# Machine-learning estimates (not first-principles results)

ML-r²SCAN run on melt-quenched amorphous W72In19B9 (at.%) (remark: a learned potential made the glass; the modulus is about 15% above a fully relaxed glass's) finished: Young's modulus = 156 GPa
ML-r2SCAN+rVV10 run on glassy (HfO2)0.69(SiO2)0.27(TiO2)0.04 (remark: a learned potential made the glass) finished: Young's modulus = 118 GPa
ML-r2SCAN+rVV10 run on amorphous Si73O27 at 2.414 g/cm³ (remark: a learned potential made the glass) finished: Young's modulus = 112 GPa
ML-r2SCAN+rVV10 run on amorphous Ga18Ge73S9 (remark: a learned potential made the glass) finished: Young's modulus = 85 GPa
ML-r2SCAN+rVV10 run on amorphous Al51Mo18Y17Si14 oxide (remark: a learned potential made the glass) finished: Young's modulus = 103 GPa
ML-r2SCAN+rVV10 run on glassy Y33Sb17Te13Se37 (at.%) (remark: a learned potential made the glass) finished: Young's modulus = 42.4 GPa
ML-r2SCAN+rVV10 run on glassy (HfO2)0.619(Ta2O5)0.29(TiO2)0.09 (remark: a learned potential made the glass) finished: Young's modulus = 118 GPa
ML-r2SCAN+rVV10 run on glassy (ZnO)0.65(GeO2)0.15(HfO2)0.15(SnO2)0.05 (remark: a learned potential made the glass) finished: Young's modulus = 100 GPa
ML-r2SCAN+rVV10 run on amorphous Si77Ti20H3 oxide (remark: a learned potential made the glass) finished: Young's modulus = 62 GPa
ML-r2SCAN+rVV10 run on amorphous Al48Mg40Ta12 oxide (remark: a learned potential made the glass) finished: Young's modulus = 133 GPa
ML-r2SCAN+rVV10 run on glassy N44H33B14Si9 (ρ = 2.367 g/cm³) (remark: a learned potential made the glass) finished: Young's modulus = 157 GPa
ML-r2SCAN+rVV10 run on glassy (ZrO2)0.6(WO3)0.24(SiO2)0.16 (remark: a learned potential made the glass) finished: Young's modulus = 85 GPa
ML-r2SCAN+rVV10 run on amorphous Zr89H11 at 3.112 g/cm³ (remark: a learned potential made the glass) finished: Young's modulus = 128 GPa
ML-r2SCAN+rVV10 run on glassy Si0.76Al0.24O1.561N0.213 (remark: a learned potential made the glass) finished: Young's modulus = 95 GPa
ML-r2SCAN+rVV10 run on glassy Sb38Te33Se29 (at.%) (remark: a learned potential made the glass) finished: Young's modulus = 20.1 GPa
ML-r2SCAN+rVV10 run on glassy Ge8Te56Se36 (at.%) (remark: a learned potential made the glass) finished: Young's modulus = 17.3 GPa
ML-r2SCAN+rVV10 run on glassy Cr50P50 (ρ = 2.342 g/cm³) (remark: a learned potential made the glass) finished: Young's modulus = 131 GPa
ML-r2SCAN+rVV10 run on a-Si0.83Ba0.17O0.71N0.74 (remark: a learned potential made the glass) finished: Young's modulus = 111 GPa
ML-r2SCAN+rVV10 run on glassy (In2O3)0.607(Y2O3)0.262(MgO)0.131 (remark: a learned potential made the glass) finished: Young's modulus = 109 GPa
ML-r²SCAN run on amorphous Ni44Co56 (remark: a learned potential made the glass; the modulus is about 15% above a fully relaxed glass's) finished: Young's modulus = 145 GPa
ML-r2SCAN+rVV10 run on glassy (Nb2O5)0.89(Bi2O3)0.11 (remark: a learned potential made the glass) finished: Young's modulus = 63 GPa
ML-r2SCAN+rVV10 run on glassy (PbO)0.571(Y2O3)0.229(Al2O3)0.2 (remark: a learned potential made the glass) finished: Young's modulus = 61 GPa
ML-r2SCAN+rVV10 run on glassy (HfO2)0.693(Ta2O5)0.117(ZrO2)0.19 (remark: a learned potential made the glass) finished: Young's modulus = 137 GPa
ML-r2SCAN+rVV10 run on glassy Bi8Sb14Te11Se67 (at.%) (remark: a learned potential made the glass) finished: Young's modulus = 17.9 GPa